Values estimated by a neural network for real and hypothetical materials (not first-principles results):

| crystal | symmetry | functional | long-wavelength birefringence |
|---|---|---|---|
| At3Cs3INa | No. 117 | ML-r2SCAN+rVV10 shifted to the HSE06 gap | 0.0025 |